Approximate values from a learned model for possibly hypothetical materials:

Task: estimate the ML-r²SCAN result for Ru₂Ge₃As (space group P2₁/m, No. 11).
Answer: ΔEf -0.21 eV atom⁻¹